ML-r2SCAN meta-GGA predicts that the (111) surface of CdSnZn<sub>2</sub> (Fm-3m, #225) has a WF of 4.21 eV.